Surrogate-model predictions

ML-predicted r2SCAN+rVV10 gives Pm-3n V3Sn(100) on R3m Ga3PO7(11-20) (remark: this method failed a lab check: work of separation) a separation work of 2.95 J/m^2. ML-predicted r2SCAN+rVV10 gives Ir (100) grown on Ta3S2 (010) a separation work of 1.78 J/m^2. ML-predicted r2SCAN+rVV10 predicts that Pmn21 Cu2ZnSiS4(010) on R-3m KTbS2(0001) has a separation work of 0.22 J/m^2. ML-predicted r2SCAN+rVV10 gives P-3m1 PtSe2(0001) on Pm-3m Na3OCl(100) (remark: this method failed a lab check: work of separation) a separation work of 0.49 J/m^2. ML-predicted r2SCAN+rVV10 predicts that Sr(111) on WO2(100) (tugarinovite structure) (remark: this method has passed no lab check, and failed one on pairs that react) has an ideal work of separation (W_sep) of 1.74 J/m^2. ML-predicted r2SCAN+rVV10 gives Nb2AlC (0001) grown on NiAs (10-11) a separation work of 4.35 J/m^2. ML-predicted r2SCAN+rVV10 predicts that Immm Nb3B4(001) on R-3m MgAl2Se4(0001) (remark: this method failed a lab check: work of separation) has a separation work of 1.13 J/m^2. ML-predicted r2SCAN+rVV10 gives Fm-3m HoS(100) on R-3m KSmS2(10-14) (remark: this method failed a lab check: work of separation) a separation work of 0.76 J/m^2. ML-predicted r2SCAN+rVV10 gives MgB4 (100) grown on TlInTe2 (100) a separation work of 0.49 J/m^2. ML-predicted r2SCAN+rVV10 predicts that YIr2 (111) grown on Cu3Ge (100) has a separation work of 3.26 J/m^2. ML-predicted r2SCAN+rVV10 predicts that Nb3Te (110) grown on Zn (0001) has a separation work of 3.68 J/m^2. ML-predicted r2SCAN+rVV10 predicts that Ni2Si (001) grown on CuS (0001) has a separation work of 2.01 J/m^2. ML-predicted r2SCAN+rVV10 predicts that Nb2B3 (010) grown on CoGa3 (100) has a separation work of 3.74 J/m^2. ML-predicted r2SCAN+rVV10 gives Cr2AlC (0001) grown on PdCu3 (110) a separation work of 4 J/m^2. ML-predicted r2SCAN+rVV10 predicts that CuAlS2 (101) grown on ZnAl2O4 (110) has a separation work of 1.5 J/m^2. ML-predicted r2SCAN+rVV10 predicts that YH2 (110) grown on CuAlS2 (110) (remark: this method failed a lab check: work of separation) has a separation work of 1.53 J/m^2.